* MgB2Se4 (R-3m), T/K = 300: ML-r²SCAN+rVV10 median speed (heat carriers) 2.60 km/s